Estimates from a network trained on simulations for known or invented materials

Formula & Symmetry & System & Functional & Result \\
\hline
monoclinic C13H15BrO3 & #4 & - & ML-r2SCAN+SOC & energy separation of the spin-split conduction bands 0 meV \\
rhombohedral Cs2ThLa2O6 & #166 & - & ML-r2SCAN shifted to the HSE06 gap & no(589 nm) 1.9 \\
rhombohedral Cu4CsAs2 & #166 & - & ML-r2SCAN meta-GGA & stiffness matrix element C33 87 GPa \\
triclinic GaInMgGeAs4 & #2 & at a temperature of 300 K & ML-r2SCAN meta-GGA & phonon frequency below which 50% of the heat is carried 37 cm⁻¹ \\